Values estimated by a neural network for materials that may not exist (not simulated directly).

When orthorhombic yttrium orthoaluminate (100) covered by cubic indium phosphide (110) is calculated with ML-r²SCAN+rVV10 with HSE06 band edges, the valence band offset ΔEv (positive if lower in YAlO₃) is 3.0 eV.
We ran ML-r²SCAN+rVV10 with HSE06 band edges on hexagonal zinc oxide (101̄0) covered by hexagonal InGaO₃ (112̄0) and found that its valence band offset ΔEv (positive if lower in ZnO) is -0.6 eV.
We ran ML-r²SCAN+rVV10 on the Ge_Ba–Ba_Ge double antisite in BaGeTe₂ [Pm, No. 6] (charge: 0) and found that its antisite pair formation energy (nearby sites) is 1.3 eV.
When amorphous germanium-antimony-tellurium-selenium (24 at.% Ge, 24 at.% Sb, 26 at.% Te and 26 at.% Se) is calculated with ML-r²SCAN+rVV10 (remark: a learned potential made the glass), the ρ is 5.4 g/cm^3.